Estimates, from a fitted model

Table. ML-estimated thermal conductivity [W/mK].
Cu3SrTe5Se3 = 3.4
Yb0.02MgSi0.95Ge0.05N2O0.03 = 16
C0.5Al0.5 = 24
Ba7PtO8 = 1.2
V4GeS4 = 2.7
LiTlTe = 0.63
Sn6Ta6Tb = 7.5
Ti1.007S1.92O0.08 = 4.4
V2CS (R-3m) = 19
MgSnP2 (I-42d) = 8.0
PtV2 = 12
K4Hf2Si3O12 = 3.1
GaMoO4 = 4.8
P0.1Ti0.9C0.96 = 31
TiI4O12 = 1.3
Al2Y2Gd2SO12 = 2.5